Properties predicted by machine learning (not calculations).

When BaSrSn₂Bi (space group #44) is calculated with ML-r2SCAN+rVV10, the formation energy E_f calculated with spin–orbit coupling (SOC) is -0.76 eV per atom.
When CeGdBr₂Cl₄ (space group #187) is calculated with ML-r2SCAN+rVV10 shifted to the HSE06 gap, the refractive index for 589 nm light polarised normal to the c axis is 1.78.
We ran ML-r2SCAN on SrLaNi₂Ge₂ (space group #99) and found that its C11 is 114 GPa.
When LaGa₂(101̄2) deposited on Al(100) is calculated with ML-r2SCAN+rVV10, the Φ(LaGa₂) − Φ(Al) is -0.76 eV.
When C₈H₁₄CuN₄O₆ (space group #4) is calculated with ML-r2SCAN+rVV10, the C12 is 15 GPa.
When YHf7V7FeB15 (space group P3m1) is calculated with ML-r2SCAN, the reflectivity (550 nm) is 49.0 %.
We ran ML-r2SCAN+rVV10 and r2SCAN on CsBeFeSe3 (space group Cm) and found that its highest thickness coupling coefficient k_t² is 0.72 %.
When Ti₂PdPtAl₂ (space group #187) is calculated with ML-r2SCAN, the imaginary part of the interband dielectric function at 3 eV is 10.6.
We ran ML-r2SCAN on HgSb2O4 (space group P42/mbc) (at 300 K) and found that its wave-like tunneling share of κL in percent is 23.9.
When Pt₂IrGe₂ (space group #12) is calculated with ML-r2SCAN, the ρ × λ (worst axis) is 22.8 ×10⁻¹⁶ Ω m².
We ran ML-r2SCAN on LaPbO₄ (space group #15) and found that its maximum phonon wavenumber is 650 cm⁻¹.
When DyNiAl (space group #62) is calculated with ML-r2SCAN, the C44 is 63.3 GPa.